1. Li₃VSi₂Ni₉Pt₃ [Amm2, No. 38]: ML-r2SCAN phonon free energy at 298 K 3 meV atom⁻¹
2. Ti2In2Co2Se3O3 [P21/m]: ML-r²SCAN+rVV10 phonon free energy at 298 K -10 meV atom⁻¹
3. Ti₂(SeO₃)₂(SeO₄) [Cmc2₁, No. 36]: ML-r²SCAN+rVV10 phonon free energy at 298 K 41 meV atom⁻¹
4. AgYTe2 [I-42d]: ML-r²SCAN+rVV10 phonon free energy at 298 K -70 meV atom⁻¹
5. Rh3GaGe2 [P4/mmm]: ML-r2SCAN phonon free energy at 298 K -27 meV atom⁻¹
6. BaBi2FeO6 [R3]: ML-r²SCAN+U phonon free energy at 298 K 5 meV atom⁻¹
7. AcMoN₃ [P2₁/m, No. 11]: ML-r2SCAN phonon free energy at 298 K 33 meV atom⁻¹
8. Mg2(ZrO3)F2 [Pnma]: ML-r2SCAN phonon free energy at 298 K 44 meV atom⁻¹
9. Fr2TlBiCl6 [P3m1]: ML-r²SCAN+rVV10 phonon free energy at 298 K -82 meV atom⁻¹
10. Al₇Si₈Sb₂₁P [Pnma, No. 62]: ML-r2SCAN phonon free energy at 298 K -21 meV atom⁻¹
11. CdZn2TeSe2 [Cc]: ML-r²SCAN+rVV10 phonon free energy at 298 K -43 meV atom⁻¹
12. BaSc₃CuBiAs₂ [P-1, No. 2]: ML-r²SCAN+rVV10 phonon free energy at 298 K -34 meV atom⁻¹
13. NaHCl2 [P213]: ML-r2SCAN phonon free energy at 298 K 10 meV atom⁻¹
14. MnGa₂TeO₆ [C2/c, No. 15]: ML-r²SCAN+U phonon free energy at 298 K 36 meV atom⁻¹
15. Ga₄NiAgAu₂Se₈ [I-4, No. 82]: ML-r²SCAN+rVV10 phonon free energy at 298 K -45 meV atom⁻¹
16. Ba5(AsO4)3F [P63/m]: ML-r2SCAN phonon free energy at 298 K 16 meV atom⁻¹
17. Bi3Hg [P-4m2]: ML-r2SCAN phonon free energy at 298 K -100 meV atom⁻¹
18. Bi17Sc6SbO36 [P1]: ML-r²SCAN+U phonon free energy at 298 K 11 meV atom⁻¹
19. Be₃ZnGe₄Sb₄As₄ [I-4, No. 82]: ML-r²SCAN+rVV10 phonon free energy at 298 K -6 meV atom⁻¹
20. Sm₃CuSiS₇ [P6₃, No. 173]: ML-r²SCAN+rVV10 phonon free energy at 298 K -4 meV atom⁻¹
21. tin selenide (SnSe) [Fm-3m, No. 225]: ML-r²SCAN+rVV10 phonon free energy at 298 K -71 meV atom⁻¹
22. Ca₈B₅N₁₀I [Imma, No. 74]: ML-r2SCAN phonon free energy at 298 K 55 meV atom⁻¹
23. ruthenium diselenide (RuSe₂) [Pnnm, No. 58]: ML-r2SCAN phonon free energy at 298 K -1 meV atom⁻¹
24. mercury gallium selenide (HgGa₂Se₄) [I-4, No. 82]: ML-r2SCAN phonon free energy at 298 K -41 meV atom⁻¹